Estimates from a network trained on simulations for known or invented materials.

Task: estimate the ML-r2SCAN+rVV10 result for CsEr2InSe4 (Cmcm).
Answer: average elastic wave velocity vm 2.14 km s⁻¹

Q: What does ML-r²SCAN give for parkerite-type Pd₃Bi₂Se₂?
A: The average elastic wave velocity vm is 1.36 km s⁻¹.

Task: estimate the ML-r²SCAN result for Sc₂InB₃ (P-3m1).
Answer: average elastic wave velocity vm 4.78 km s⁻¹

Q: What does ML-r²SCAN give for Y₆Zn₂CMg (Fm-3m)?
A: The average elastic wave velocity vm is 3.35 km s⁻¹.

Q: What does ML-r²SCAN give for CrNi₅ (Cmmm)?
A: The average elastic wave velocity vm is 3.83 km s⁻¹.

Q: What does ML-r2SCAN+U give for Zn₆Si₃Sn₂Ge₉O₃₂ (P6₃mc)?
A: The average elastic wave velocity vm is 3.77 km s⁻¹.

Q: What does ML-r²SCAN give for MoNi2Zn (Fm-3m)?
A: The average elastic wave velocity vm is 2.87 km s⁻¹.

Task: estimate the ML-r²SCAN result for HfZrCo (Ima2).
Answer: average elastic wave velocity vm 2.12 km s⁻¹

Task: estimate the ML-r²SCAN result for Hf₂Ga₃Ge₃ (P-4m2).
Answer: average elastic wave velocity vm 2.40 km s⁻¹

Q: What does ML-r²SCAN give for LiTa₄Re₆B₁₄ (Cmcm)?
A: The average elastic wave velocity vm is 4.30 km s⁻¹.

Task: estimate the ML-r²SCAN result for Zn4RuRh2I2F24 (C2/c).
Answer: average elastic wave velocity vm 2.21 km s⁻¹

Q: What does ML-r²SCAN give for ThOs₂P₂ (I4/mmm)?
A: The average elastic wave velocity vm is 2.79 km s⁻¹.